Estimated by a model fitted to DFT

compound, symmetry, case, theory, remark, result
SiC, -, "-2 state of As on the C site paired with a C vacancy, 4H", surrogate r2SCAN, -, rate-limiting migration barrier 3.43 eV
o-HfO2, Pca21, P at a site normally held by Hf and Na occupying one Hf site side by side, ML-predicted HSE06, -, association energy for Na_Hf(-3) + P_Hf(+1) → Na_Hf–P_Hf(-2) 1.27 eV
BeO, -, "La in interstitial configuration carrying total charge +3, wurtzite", surrogate r2SCAN, -, activation energy for migration 2.56 eV
hexagonal La2O3, -, N_O-Li_i pair, ML-HSE06, -, charge-conserving binding energy for N_O(+4) + Li_i(+1) → N_O–Li_i(+5) -0.26 eV
low quartz (SiO2), -, vanadium interstitial paired with O-site Se, surrogate DFT-HSE06, -, E_bind (energy cost of separating the pair) for Se(O)× + vanadium(i)′ -> (Se(O)–vanadium(i))′ 0.98 eV
"SiGe, ordered as zinc blende (the real alloy is random)", -, complex of Bi substituting for Si and the Au-on-Si substitution at nearest-neighbour separation, ML-predicted HSE06, -, binding energy at E_F = mid-gap 0.36 eV
anatase TiO2, -, first-neighbour pair formed by one F atom in place of a host O atom and substitutional Zn on the Ti site, ML-predicted HSE06, -, energy gain upon F_O(+1) + Zn_Ti(-2) → F_O–Zn_Ti(-1) 0.47 eV
β-Ga2O3, C2/m, Ga_i defect paired with the Be interstitial at nearest-neighbour distance, ML-predicted HSE06, shallow levels aren't counted, +5/+3 ionization level above the VBM 2.87 eV
monoclinic ZrO2, P21/c, interstitial Fe atom and substitutional Si on the Zr site side by side, ML-predicted HSE06, -, binding energy (positive if they attract) (Si_Zr(0) + Fe_i(+2) → Si_Zr–Fe_i(+2)) 1.18 eV
alpha-GaN, -, C on N's site next to Sb on Ga's site, ML-HSE06, -, energy released by the reaction C_N(-1) + Sb_Ga(+2) → C_N–Sb_Ga(+1) 1.55 eV
HfZrO4, Pc, "C on O's site next to interstitial N, an ordered alloy", surrogate HSE06, -, fixed-charge binding energy for C_O(+4) + N_i(+1) → C_O–N_i(+5) 2.66 eV
Al2O3, -, "interstitial F atom carrying total charge +1, θ-phase", surrogate HSE06, -, kinetic barrier to long-range diffusion 1.9 eV
diamond-cubic Ge, Fd-3m, "silicon atom occupying a germanium site paired with an extra, interstitial potassium atom", ML-HSE06, -, binding energy for Si_Ge(0) + K_i(+1) → Si_Ge–K_i(+1) 0.03 eV
wurtzite ZnO, -, "In in place of one Zn atom next to an extra, interstitial Li atom", ML-estimated HSE06, -, Fermi-level-dependent binding energy at the valence band's top -0.49 eV
ZB InP, -, nearest-neighbour configuration of the Fe-on-In substitution and one Ga atom in place of a host P atom, surrogate HSE06, -, binding energy in the neutral charge state 0.89 eV
cubic Y2O3, Ia-3, interstitial Be next to interstitial C, estimated HSE06, -, binding energy (positive if they attract) (Be_i(+2) + C_i(+2) → Be_i–C_i(+4)) -0.84 eV
NiSi2, Fm-3m, "substitutional Fe on the Si sublattice diffusing with a Si vacancy, fluorite-type", estimated r2SCAN, -, migration energy 1.86 eV
wurtzite AlN, -, In at a site normally held by Al directly beside Li occupying one Al site, ML-predicted HSE06, shallow levels aren't counted, "0/-1 level, VBM-referenced 1.13 eV"
silicon, -, copper atom at an interstitial site beside palladium in place of one silicon atom, ML-estimated HSE06, -, "binding energy, neutral complex from neutral partners 1.05 eV"
BN, F-43m, "Cd migration by the vacancy mechanism, zinc-blende, on B's site, paired with a vacancy of B, charge -4", ML-predicted r2SCAN, -, migration barrier 3.38 eV
fluorite CaF2, -, complex of titanium at a calcium site and yttrium at a calcium site, estimated HSE06, shallow levels aren't counted, transition level for +3/+2 relative to the VBM 3.92 eV
α-quartz GeO2, -, complex of Te substituting for O and a vanadium interstitial, surrogate HSE06, -, "E_bind (neutral defects, positive if bound) 0.77 eV"
zinc-blende ZnSe, -, silicon substituting for zinc beside a Si_Zn substitution, ML-predicted HSE06, -, "complex binding energy, Si_Zn(0) + Si_Zn(+2) → Si_Zn–Si_Zn(+2) 0.58 eV"
2H-MoS2, P63/mmc, "Sn on Mo's site next to interstitial vanadium (V, which isn't a vacancy)", ML-predicted HSE06, -, "association energy (EF at the CBM, > 0 is attractive) 1.14 eV"